{"formula": "C2H6Te2", "sg": "C2/c", "xc": "ML-r2SCAN+rVV10", "vt [km/s]": 1.3}